# Predictions of a model fitted to DFT for materials that may not exist

1. triclinic Mn$_{10}$VBi$_3$Pd$_6$Ru$_2$ in P1, no. 1: ML-DFT (r2SCAN) plasma frequency ω$_p$ 2.25 eV
2. monoclinic Nb$_2$V$_4$Ga$_3$N$_3$ in C2/c, no. 15: ML-DFT (r2SCAN) plasma frequency ω$_p$ 2.39 eV
3. orthorhombic RbHg$_3$F$_9$ in Aea2, no. 41: ML-DFT (r2SCAN) plasma frequency ω$_p$ 1.97 eV
4. RuPd5 in P-62m: ML-DFT (r2SCAN) plasma frequency ω$_p$ 4.33 eV
5. Ga3Co2Au4C3 in Pmma: ML-r²SCAN, from the Fermi surface ⟨ω$_p$⟩ 3.83 eV
6. OsW4Pd in P4/mmm: ML-DFT (r2SCAN) plasma frequency ω$_p$ 5.45 eV
7. cubic Sm$_3$CoBe in Pm$\bar{3}$m, no. 221: ML-DFT (r2SCAN) plasma frequency ω$_p$ 3.07 eV
8. rhombohedral Sr$_6$La$_5$Al$_{12}$Ag$_3$Pt$_{10}$ in R3m, no. 160: ML-DFT (r2SCAN) plasma frequency ω$_p$ 2.75 eV
9. rhombohedral Mg$_3$AsS in R$\bar{3}$m, no. 166: ML-DFT (r2SCAN) plasma frequency ω$_p$ 2.77 eV
10. monoclinic Nb$_3$Fe$_5$Cu$_2$ in P2$_1$/m, no. 11: ML-DFT (r2SCAN) plasma frequency ω$_p$ 2.21 eV
11. MnFeAl in I4mm: ML-DFT (r2SCAN) plasma frequency ω$_p$ 4.91 eV
12. Mg6In2N in P4/mmm: ML-DFT (r2SCAN) plasma frequency ω$_p$ 5.08 eV
13. tetragonal Rh$_2$HfGa in I4/mmm, no. 139: ML-DFT (r2SCAN) plasma frequency ω$_p$ 4.93 eV
14. orthorhombic Ca$_2$Sr$_4$Ga$_3$ in Cmce, no. 64: ML-DFT (r2SCAN) plasma frequency ω$_p$ 1.85 eV
15. tetragonal Sm$_2$ZrSi$_4$PtAu$_7$ in I4/mmm, no. 139: ML-DFT (r2SCAN) plasma frequency ω$_p$ 3.76 eV
16. monoclinic TiZrTe$_4$ in C2/m, no. 12: ML-r²SCAN+rVV10 plasma frequency ω$_p$ 2.23 eV
17. hexagonal BaY$_2$Mg$_6$ in P6/mmm, no. 191: ML-DFT (r2SCAN) plasma frequency ω$_p$ 3.55 eV
18. monoclinic Zr$_2$AuAl$_2$ in C2/m, no. 12: ML-DFT (r2SCAN) plasma frequency ω$_p$ 2.99 eV
19. rhombohedral Hf$_2$W$_3$Zn in R$\bar{3}$m, no. 166: ML-r²SCAN, from the Fermi surface ⟨ω$_p$⟩ 4.34 eV
20. orthorhombic Pd$_6$Ru$_5$ in Immm, no. 71: ML-DFT (r2SCAN) plasma frequency ω$_p$ 4.69 eV
21. HfPt6Mg5 in Cmmm: ML-DFT (r2SCAN) plasma frequency ω$_p$ 5.42 eV
22. orthorhombic Li$_2$Y$_2$Ge$_3$ in Cmcm, no. 63: ML-DFT (r2SCAN) plasma frequency ω$_p$ 2.02 eV
23. hexagonal CoPd in P6/mmm, no. 191: ML-DFT (r2SCAN) plasma frequency ω$_p$ 6.22 eV
24. Nb2V4Zn3C3 in C2/c: ML-DFT (r2SCAN) plasma frequency ω$_p$ 2.02 eV
25. Th16Ta3Nb21As16 in I4/mmm: ML-DFT (r2SCAN) plasma frequency ω$_p$ 3.12 eV
26. Sr3RuN3 in Cmcm: ML-DFT (r2SCAN) plasma frequency ω$_p$ 0.79 eV
27. tetragonal Mn$_6$ZnGa in P4/mmm, no. 123: ML-DFT (r2SCAN) plasma frequency ω$_p$ 3.43 eV
28. orthorhombic Mn$_4$RhPd$_3$ in Pmmm, no. 47: ML-DFT (r2SCAN) plasma frequency ω$_p$ 3.41 eV
29. orthorhombic Ba$_8$PdAu$_2$ in Immm, no. 71: ML-DFT (r2SCAN) plasma frequency ω$_p$ 1.76 eV
30. Sc6Rh5Ir in P3m1: ML-DFT (r2SCAN) plasma frequency ω$_p$ 3.97 eV
31. monoclinic Zr$_2$Nb$_7$V$_3$Ge$_3$B$_6$ in P2$_1$, no. 4: ML-DFT (r2SCAN) plasma frequency ω$_p$ 2.68 eV
32. triclinic Ti$_2$Zr$_{13}$ in P$\bar{1}$, no. 2: ML-DFT (r2SCAN) plasma frequency ω$_p$ 2.43 eV